These calculated values have been blurred a little, so none is exact

Compound  Space group  Case  Method  Remark  Result
β-silicon carbide  -  (C$_{Si}$ + Al$_{Si}$) complex  approximate HSE06  Al_Si(0) may not be converged  association energy (> 0 is attractive) for (Al$_{Si}$–C$_{Si}$)$^{+}$ from Al$_{Si}^{0}$ + C$_{Si}^{0}$ + h⁺ 0.49 eV
low quartz (silica)  -  (F$_{O}$ + As$_{Si}$) complex  approximate HSE06  the host may rearrange around F_O(0)  association energy (> 0 is attractive) for neutral pair from neutral constituents 5.11 eV
zinc-blende InP  F-43m  Sn on In's site next to Sn on In's site  approximate HSE06  -  association energy (> 0 is attractive) for neutral pair from neutral constituents 0.15 eV
cubic calcium fluoride  -  (F$_{i}$ + F$_{i}$) complex  approximate HSE06  -  association energy (> 0 is attractive) for (F$_{i}$–F$_{i}$)$^{-}$ from F$_{i}^{-}$ + F$_{i}^{0}$ 0.07 eV
c-indium oxide  -  (Zr$_{In}$ + Ge$_{In}$) complex  approximate HSE06  -  association energy (> 0 is attractive) for neutral pair from neutral constituents -0.38 eV
wurtzite gallium nitride  P6$_3$mc  (V$_{Ga}$ + C$_{N}$) complex  approximate HSE06  C_N–v_Ga can rearrange into a lower defect  association energy (> 0 is attractive) for (C$_{N}$–V$_{Ga}$)$^{3-}$ from C$_{N}^{-}$ + V$_{Ga}^{2-}$ -0.76 eV
α-tin monoxide  P4/nmm  (V$_{O}$ + In$_{Sn}$) complex  approximate HSE06  -  association energy (> 0 is attractive) for (In$_{Sn}$–V$_{O}$)$^{+}$ from In$_{Sn}^{-}$ + V$_{O}^{2+}$ 0.44 eV
beta-Ga2O3  C2/m  C on O's site next to Ti on Ga's site  approximate HSE06  the host may rearrange around C_O(+2)  association energy (> 0 is attractive) for (C$_{O}$–Ti$_{Ga}$)$^{3+}$ from C$_{O}^{2+}$ + Ti$_{Ga}^{+}$ -0.79 eV
monoclinic zirconia  P2$_1$/c  (Sc$_{Zr}$ + Nb$_{Zr}$) complex  approximate HSE06  -  association energy (> 0 is attractive) for (Nb$_{Zr}$–Sc$_{Zr}$)$^{2-}$ from Nb$_{Zr}^{-}$ + Sc$_{Zr}^{-}$ 0.07 eV
corundum (alumina)  -  (Cu$_{i}$ + Ca$_{Al}$) complex  approximate HSE06  -  association energy (> 0 is attractive) for (Ca$_{Al}$–Cu$_{i}$)$^{2+}$ from Ca$_{Al}^{0}$ + Cu$_{i}^{2+}$ 0.99 eV
2H-MoS2  P63/mmc  F on S's site next to O on S's site  approximate HSE06  -  association energy (> 0 is attractive) for (F$_{S}$–O$_{S}$)$^{+}$ from F$_{S}^{+}$ + O$_{S}^{0}$ 0.67 eV
hexagonal germanium dioxide  -  (V$_{O}$ + V$_{Ge}$) complex  approximate HSE06  v_Ge–v_O can rearrange into a lower defect; v_Ge can rearrange into a lower defect  association energy (> 0 is attractive) for (V$_{Ge}$–V$_{O}$)$^{+}$ from V$_{Ge}^{0}$ + V$_{O}^{+}$ 4.25 eV
polar orthorhombic hafnium oxide  Pca2$_1$  (V$_{Hf}$ + Si$_{Hf}$) complex  approximate HSE06  the host may rearrange around Si_Hf–v_Hf(0); v_Hf(0) can rearrange into a lower defect; the host may rearrange around v_Hf(0); v_Hf can rearrange into a lower defect  association energy (> 0 is attractive) for (Si$_{Hf}$–V$_{Hf}$)$^{0}$ from Si$_{Hf}^{0}$ + V$_{Hf}^{0}$ 0.54 eV
zircon-type hafnium silicate  -  (V$_{O}$ + P$_{Si}$) complex  approximate HSE06  -  association energy (> 0 is attractive) for (P$_{Si}$–V$_{O}$)$^{+}$ from P$_{Si}^{+}$ + V$_{O}^{0}$ 1.94 eV
zinc-blende aluminum arsenide  F-43m  (Si$_{Al}$ + O$_{As}$) complex  approximate HSE06  -  association energy (> 0 is attractive) for (O$_{As}$–Si$_{Al}$)$^{+}$ from O$_{As}^{0}$ + Si$_{Al}^{+}$ 0.29 eV
cubic yttrium oxide  Ia-3  (H$_{i}$ + Al$_{Y}$) complex  approximate HSE06  -  association energy (> 0 is attractive) for neutral pair from neutral constituents 0.55 eV
rutile tin dioxide  -  (V$_{Sn}$ + Ta$_{Sn}$) complex  approximate HSE06  the host may rearrange around Ta_Sn–v_Sn(0); Ta_Sn–v_Sn can rearrange into a lower defect; v_Sn(0) can rearrange into a lower defect; the host may rearrange around v_Sn(0); v_Sn can rearrange into a lower defect  association energy (> 0 is attractive) for Fermi level in the middle of the gap 1.51 eV
zinc-blende gallium arsenide  F-43m  (N$_{As}$ + As$_{Ga}$) complex  approximate HSE06  -  association energy (> 0 is attractive) for (As$_{Ga}$–N$_{As}$)$^{0}$ from As$_{Ga}^{0}$ + N$_{As}^{0}$ 1.16 eV
monoclinic HZO  Pc  (Si$_{Hf}$ + F$_{O}$) complex, an ordered alloy  approximate HSE06  some electrons of Si_Hf(-2) may be the host's own  association energy (> 0 is attractive) for (F$_{O}$–Si$_{Hf}$)$^{-}$ from F$_{O}^{+}$ + Si$_{Hf}^{2-}$ 0.35 eV
zinc-blende cadmium telluride  -  (V$_{Te}$ + In$_{Cd}$) complex  approximate HSE06  -  association energy (> 0 is attractive) for (In$_{Cd}$–V$_{Te}$)$^{-}$ from In$_{Cd}^{+}$ + V$_{Te}^{0}$ + 2 e⁻ 1.08 eV
cubic gallium phosphide  -  (Si$_{Ga}$ + Si$_{Ga}$) complex  approximate HSE06  -  association energy (> 0 is attractive) for (Si$_{Ga}$–Si$_{Ga}$)$^{+}$ from Si$_{Ga}^{+}$ + Si$_{Ga}^{+}$ + e⁻ 0.42 eV
hexagonal La2O3  P-3m1  Al on La's site next to F on O's site  approximate HSE06  -  association energy (> 0 is attractive) for (Al$_{La}$–F$_{O}$)$^{+}$ from Al$_{La}^{0}$ + F$_{O}^{+}$ 0.51 eV
monoclinic IGZO  P2/m  (H$_{i}$ + N$_{O}$) complex, an ordered alloy  approximate HSE06  -  association energy (> 0 is attractive) for (N$_{O}$–H$_{i}$)$^{0}$ from N$_{O}^{-}$ + H$_{i}^{+}$ 1.57 eV
wurtzite zinc oxide  P6$_3$mc  (N$_{O}$ + F$_{O}$) complex  approximate HSE06  -  association energy (> 0 is attractive) for (F$_{O}$–N$_{O}$)$^{+}$ from F$_{O}^{+}$ + N$_{O}^{0}$ 0.28 eV